Rough figures, taken from calculations and perturbed at random.

In this work, the vacancy formation energy for Si migration by the vacancy mechanism in Au (Fm-3m, fcc, on Au's site, paired with a vacancy of Au) at the approximate r2SCAN level is 0.51 eV.
Note on Ti3Ir on Si(111) (remark: this method failed its lab check): hole barrier with approximate r2SCAN with HSE06 band edges is about 1.1 eV.
Evaluating the lowest energy found relative to the nearest pair (charge -2, 4.36 Å apart) for Al on Si's site next to Sc on Si's site in 4H-SiC (P63mc) with approximate r2SCAN gives about -0.33 eV.
For Ge on In's site next to Sn on In's site in bixbyite In2O3 (Ia-3), the binding energy (positive if they attract) (between neutral defects) at the approximate HSE06 level of theory is -0.61 eV.
The approximate r2SCAN prediction for the segregation energy (from the interior of Al0.5Ga0.5As) of interstitial Cl at the Al$_{0.5}$Ga$_{0.5}$As/GaAs(001) interface (1.56·10¹⁴ at./cm²) is -0.04 eV.
